Estimates from a network trained on simulations for materials that may not exist

[ML-r2SCAN with HSE06's shift] non-crystalline Nb-Zr-Ta-O (cation ratio Nb:Zr:Ta = 56:23:21) (remark: a learned potential made the glass; this method failed a lab check): estimated band gap energy by the Tauc method = 4.28 eV
[ML-r2SCAN+rVV10] rhombohedral CaTlInSb₂ (R3, #146): free-carrier plasma frequency = 0.93 eV